Estimates, from a fitted model

ML-estimated energy gap [electron volts]
hexagonal Mg0.65Mn0.35N (P63mc): 1.6
Ca2AlCO5: 6.2
K4PdP2O8: 2.5
orthorhombic La1.5Ti0.5O2.28S0.66 (Imma): 1.2
Cu2S4Si0.2Sn0.8Zn: 1.7
Cd0.2Cu0.8HgSI: 1.6
Li2MgSi: 1.0
Mg2HgNiO4: 2.3
CoFe2Bi0.2La0.8O6: 1.7
Rb3Ga3Se20Ge7: 2.3
Zn3Ho2(SbS4)4: 1.9
LiGd4N2Cl7: 4.2
TiW2O8: 3.4
BFeTeO6: 2.5
Cr2S2.92N0.08: 1.0
K2Cd(PbSe3)2: 1.5